Sn_Sb in monoclinic RhSb2 (P2_1/c) was studied in ML-r2SCAN with HSE06 band edges (remark: further charges may be stable), where its acceptor level (0/-) above Ev equals 0.0 eV.
Within ML-HSE06 hybrid DFT, Sn_Sb in orthorhombic BaAgSb (Pnma) (remark: further charges may be stable) is found to have an acceptor level (0/-) above Ev of 0.0 eV.
Within ML-DD-RSH-CAM, Ta on Ag's site in Ag3TaS4 (P-43m) (remark: further charges may be stable) is found to have an acceptor level (0/-) above Ev of 3.1 eV.
F_O in monoclinic MgSc2ON2 (P2_1/m) was studied in ML-r2SCAN with HSE06 band edges (remark: further charges may be stable), where its acceptor level (0/-) above Ev equals 2.4 eV.
Within ML-DD-RSH-CAM, F_Se in monoclinic Ag2CdSnSe2S2 (C2) (remark: further charges may be stable) is found to have an acceptor level (0/-) above Ev of 1.3 eV.
Mo_Ta in monoclinic LuTaO4 (P2/c) was studied in ML-r2SCAN with HSE06 band edges (remark: further charges may be stable), where its acceptor level (0/-) above Ev equals 4.1 eV.
V_P in monoclinic Al2SbPSe2 (P2_1/m) was studied in ML-r2SCAN+rVV10 with HSE06 band edges (remark: further charges may be stable), where its acceptor level (0/-) above Ev equals 0.7 eV.
Within ML-r2SCAN with HSE06 band edges, F on O's site in MgCO3 (R-3c) (remark: further charges may be stable) is found to have an acceptor level (0/-) above Ev of 5.1 eV.
Hf_Tb in xenotime TbPO4 was studied in ML-HSE06 hybrid DFT (remark: further charges may be stable; 4f levels left out), where its acceptor level (0/-) above Ev equals 7.7 eV.
Within ML-HSE06 hybrid DFT, Li_Ca in triclinic Ca2ZrTiSi2O10 (P-1) (remark: further charges may be stable) is found to have an acceptor level (0/-) above Ev of 1.1 eV.
Within ML-HSE06 hybrid DFT, N_O in monoclinic Sr2LaBiO6 (C2/c) (remark: further charges may be stable) is found to have an acceptor level (0/-) above Ev of 2.1 eV.
P_S in tetragonal Al2TeS2 (I4_1md) was studied in ML-r2SCAN+rVV10 with HSE06 band edges (remark: further charges may be stable), where its acceptor level (0/-) above Ev equals 1.1 eV.
H vacancy in KH28C12N9O5 (I-4) was studied in ML-HSE06 hybrid DFT (remark: further charges may be stable), where its acceptor level (0/-) above Ev equals 3.4 eV.
V_Hg in rhombohedral Ag6Hg3As4Se12 (R3) was studied in ML-HSE06 hybrid DFT (remark: further charges may be stable), where its acceptor level (0/-) above Ev equals 0.1 eV.
Within ML-HSE06 hybrid DFT, Sb_S in tetragonal PdS (P4_2/m) (remark: further charges may be stable) is found to have an acceptor level (0/-) above Ev of 0.7 eV.
Within ML-r2SCAN+rVV10 with HSE06 band edges, Ge vacancy in Ge2TeS (P21/m) (remark: further charges may be stable) is found to have an acceptor level (0/-) above Ev of 0.0 eV.
Within ML-HSE06 hybrid DFT, V_Cu in tetragonal CuHg2AlSe4 (I-4) (remark: further charges may be stable) is found to have an acceptor level (0/-) above Ev of 0.0 eV.
Within ML-r2SCAN with HSE06 band edges, I on Te's site in MgTe (R3m) (remark: further charges may be stable) is found to have an acceptor level (0/-) above Ev of 3.3 eV.
Cu_Mg in orthorhombic Cu2MgSiS4 (Pmn2_1) was studied in ML-r2SCAN with HSE06 band edges (remark: further charges may be stable), where its acceptor level (0/-) above Ev equals 0.3 eV.
Fe_Te in trigonal ordered Hg0.5Cd0.5Te (P3m1) was studied in ML-r2SCAN+rVV10 with HSE06 band edges (remark: further charges may be stable), where its acceptor level (0/-) above Ev equals 0.5 eV.
P_Te in rhombohedral BeLuAsTe (R3m) was studied in ML-HSE06 hybrid DFT (remark: further charges may be stable), where its acceptor level (0/-) above Ev equals 0.0 eV.
Within ML-r2SCAN with HSE06 band edges, Al_Ti in tetragonal SnTiS3 (I4/m) (remark: further charges may be stable) is found to have an acceptor level (0/-) above Ev of 0.0 eV.
Mn on Pt's site in Ni5Pt5S10Br6Cl4 (Imm2) was studied in ML-DD-RSH-CAM (remark: further charges may be stable), where its acceptor level (0/-) above Ev equals 0.8 eV.
Within ML-r2SCAN with HSE06 band edges, Li on Zn's site in MgZnSeS (R3m) (remark: further charges may be stable) is found to have an acceptor level (0/-) above Ev of 0.5 eV.
Fe_K in monoclinic KPb2P5O15 (Pc) was studied in ML-r2SCAN+rVV10 with HSE06 band edges (remark: further charges may be stable), where its acceptor level (0/-) above Ev equals 4.9 eV.
Si_As in rhombohedral Ca3As4 (R3m) was studied in ML-r2SCAN+rVV10 with HSE06 band edges (remark: further charges may be stable), where its acceptor level (0/-) above Ev equals 0.3 eV.
Zr_Hf in orthorhombic HfO2 (Pbca) was studied in ML-HSE06 hybrid DFT (remark: further charges may be stable), where its acceptor level (0/-) above Ev equals 5.7 eV.
Within ML-r2SCAN+rVV10 with HSE06 band edges, N on S's site in Ac4Mg3Si4Te2S15 (Cc) (remark: further charges may be stable) is found to have an acceptor level (0/-) above Ev of 0.5 eV.
V_Rb in rhombohedral Rb3Ag3Mo2O6F6 (R-3) was studied in ML-r2SCAN with HSE06 band edges (remark: further charges may be stable), where its acceptor level (0/-) above Ev equals 1.0 eV.
Within ML-r2SCAN with HSE06 band edges, Ca on Y's site in Y2O3 (C2/m) (remark: further charges may be stable) is found to have an acceptor level (0/-) above Ev of 0.8 eV.
Vanadium on the W site in monoclinic CuInW2O8 (C2/c) was studied in ML-r2SCAN with HSE06 band edges (remark: further charges may be stable), where its acceptor level (0/-) above Ev equals 0.4 eV.
Fe_Zn in orthorhombic ZnAlON (Pmc2_1) was studied in ML-HSE06 hybrid DFT (remark: further charges may be stable), where its acceptor level (0/-) above Ev equals 3.7 eV.